Rough figures, taken from calculations and perturbed at random.

Question: For a Nb_Sn-Sb_Sn pair in rutile stannic oxide (P42/mnm, No. 136), what is the binding energy of the complex (Fermi level in the middle of the gap, > 0 is attractive) in approximate HSE06 hybrid DFT? Answer: -0.65 eV.
With the approximate r2SCAN meta-GGA functional, the E_a for diffusion for diffusion of the Ga_Ag-V_Ag complex in elemental silver works out to 1.3 eV.
Evaluating the binding energy of the complex (neutral defects, > 0 is attractive) for a B_Si-V_O pair in α-quartz silicon dioxide with approximate HSE06 hybrid DFT gives 3.4 eV.
We consider tetragonal AgYTe2 (001) deposited on orthorhombic Ca3VN3 (100), for which the approximate r2SCAN+rVV10 with HSE06 band edges CBM of the film relative to the substrate is about -0.87 eV.
At the approximate r2SCAN+rVV10 level, the ideal work of separation (W_sep) for orthorhombic Pd3S (110)/A15 Cr3Si (110) is about 4.9 J/m².
Q: What is the approximate HSE06 hybrid DFT trap level E_t − E_v (+2/+1) for Mo on In's site next to Sn on In's site in bixbyite In2O3 (Ia-3) (remark: at or just beyond a band edge in HSE06)? A: 2.5 eV.
As for Al solute in hcp Co at 800 K, the minimum segregation energy with approximate r2SCAN meta-GGA comes out at about -0.05 eV.
We consider the 2D heterostructure InOBr/In2Se3-tet (remark: this method failed a lab check: barrier for holes), for which the approximate r2SCAN+rVV10 with HSE06 band edges VBM of the bottom layer relative to the top layer is 2.4 eV.
For a system consisting of Ca on Al's site next to Li on Al's site in wurtzite AlN (P63mc), the approximate HSE06 hybrid DFT trap level E_t − E_v (−2/−3) is 3.0 eV.
[approximate r2SCAN with HSE06 band edges] The Φ_Bp for a Hf2Cu/c-BN (001) stack (remark: this method failed its lab check) is 2.95 eV.
The approximate HSE06 hybrid DFT data give the segregation energy E_seg from the Si0.5Ge0.5 interior for In in place of Ge or Si at the interface of Si0.5Ge0.5 on Si(110) (1.19×10¹⁴ per cm²) (remark: the alloy is an ordered stand-in) as about 0.0 eV.
Note on GeI2 on BiTeBr (remark: this method failed a lab check: barrier for holes): VBM of the bottom layer relative to the top layer with approximate r2SCAN+rVV10 with HSE06 band edges is -0.3 eV.
System: orthorhombic Ca2Si (100) deposited on monoclinic CuNbO3 (110); functional: approximate r2SCAN+rVV10 with HSE06 band edges; CBM of the film relative to the substrate: 0.04 eV.
